At the ML-r²SCAN+rVV10 with HSE06 band edges level, V_S in BaMgS3Sr in #62 (in the growth limit that most favours this defect) (remark: further charges may be stable) shows a charge-state 0 formation energy (E_F at the VB maximum) of 1.25 eV. According to ML-r²SCAN+rVV10 with HSE06 band edges, Ge_Zn in stannite-type Ag2GeSe4Zn (in the growth limit that most favours this defect) (remark: further charges may be stable) has a charge-state 0 formation energy (E_F at the VB maximum) of 0.69 eV. According to ML-r²SCAN+rVV10 with HSE06 band edges, S_Cu in CuS3SrTm in #63 (in the growth limit that most favours this defect) (remark: further charges may be stable) has a charge-state 0 formation energy (E_F at the VB maximum) of 2.05 eV. At the ML-r²SCAN with HSE06 band edges level, Hf_Sn in O2Sn in #60 (in the growth limit that most favours this defect) (remark: further charges may be stable) shows a charge-state 0 formation energy (E_F at the VB maximum) of -0.08 eV. At the ML-r²SCAN with HSE06 band edges level, H_i in N3ScW in #161 (in the growth limit that most favours this defect) (remark: further charges may be stable) shows a charge-state 0 formation energy (E_F at the VB maximum) of 1.25 eV. According to ML-r²SCAN+rVV10 with HSE06 band edges, S_Pt in Pt3Rb2S4 in #69 (in the growth limit that most favours this defect) (remark: further charges may be stable) has a charge-state 0 formation energy (E_F at the VB maximum) of 0.72 eV. At the ML-r²SCAN with HSE06 band edges level, F_O in Bi6CaO20V4 in #2 (in the growth limit that most favours this defect) (remark: further charges may be stable) shows a charge-state 0 formation energy (E_F at the VB maximum) of 0.85 eV. At the ML-r²SCAN with HSE06 band edges level, Ga_P in P2Zn in #33 (in the growth limit that most favours this defect) (remark: further charges may be stable) shows a charge-state 0 formation energy (E_F at the VB maximum) of 2.02 eV. At the ML-r²SCAN with HSE06 band edges level, O_i in AgGaO2 in #166 (in the growth limit that most favours this defect) (remark: further charges may be stable) shows a charge-state 0 formation energy (E_F at the VB maximum) of 2.04 eV. At the ML-r²SCAN with HSE06 band edges level, S_F in Al2Ca3F12 in #58 (in the growth limit that most favours this defect) (remark: further charges may be stable) shows a charge-state 0 formation energy (E_F at the VB maximum) of 2.20 eV. At the ML-r²SCAN with HSE06 band edges level, Al_Zn in As4BeGe2Zn in #82 (in the growth limit that most favours this defect) (remark: further charges may be stable) shows a charge-state 0 formation energy (E_F at the VB maximum) of 1.02 eV. According to ML-r²SCAN with HSE06 band edges, Si_Ga in As4Ga4GeS in #160 (in the growth limit that most favours this defect) (remark: further charges may be stable) has a charge-state 0 formation energy (E_F at the VB maximum) of 1.04 eV. According to ML-r²SCAN with HSE06 band edges, Ca_Sr in Nb2O9Sr4 in #176 (in the growth limit that most favours this defect) (remark: further charges may be stable) has a charge-state 0 formation energy (E_F at the VB maximum) of 0.08 eV. According to ML-r²SCAN with HSE06 band edges, N on Te's site in Zn8TeSe7 in F-43m (in the growth that favours it most) (remark: further charges may be stable) has a charge-state 0 formation energy (E_F at the VB maximum) of 2.29 eV. According to ML-r²SCAN with HSE06 band edges, V_Zn in LiPZn in #129 (in the growth limit that most favours this defect) (remark: further charges may be stable) has a charge-state 0 formation energy (E_F at the VB maximum) of 1.90 eV. According to ML-r²SCAN with HSE06 band edges, Cs on Zn's site in CuZn3CsS5 in P1 (in the growth that favours it most) (remark: further charges may be stable) has a charge-state 0 formation energy (E_F at the VB maximum) of 2.62 eV. At the ML-r²SCAN with HSE06 band edges level, Al_Sn in Nb2NiRuSn2 in #122 (in the growth limit that most favours this defect) (remark: further charges may be stable) shows a charge-state 0 formation energy (E_F at the VB maximum) of 1.28 eV. According to ML-r²SCAN with HSE06 band edges, P_S in alpha-S3Tb2 (in the growth limit that most favours this defect) (remark: further charges may be stable) has a charge-state 0 formation energy (E_F at the VB maximum) of 1.12 eV. At the ML-r²SCAN with HSE06 band edges level, Sb_Ge in AgAlGeS4 in #82 (in the growth limit that most favours this defect) (remark: further charges may be stable) shows a charge-state 0 formation energy (E_F at the VB maximum) of 1.18 eV. According to ML-r²SCAN with HSE06 band edges, N_O in GeO6Se2 in #14 (in the growth limit that most favours this defect) (remark: further charges may be stable) has a charge-state 0 formation energy (E_F at the VB maximum) of 4.14 eV. At the ML-r²SCAN+rVV10 with HSE06 band edges level, Sr on Ag's site in Ag2Al2Te3S in C2 (in the growth that favours it most) (remark: further charges may be stable) shows a charge-state 0 formation energy (E_F at the VB maximum) of 2.77 eV. At the ML-r²SCAN with HSE06 band edges level, S_F in BaF6Sr2 in #139 (in the growth limit that most favours this defect) (remark: further charges may be stable) shows a charge-state 0 formation energy (E_F at the VB maximum) of 3.15 eV. According to ML-r²SCAN+rVV10 with HSE06 band edges, Te_Zn in MgTe2Zn in #156 (in the growth limit that most favours this defect) (remark: further charges may be stable) has a charge-state 0 formation energy (E_F at the VB maximum) of 1.66 eV. According to ML-r²SCAN with HSE06 band edges, Mg on Dy's site in DyPS4 in I41/acd (in the growth that favours it most) (remark: further charges may be stable) has a charge-state 0 formation energy (E_F at the VB maximum) of 1.33 eV.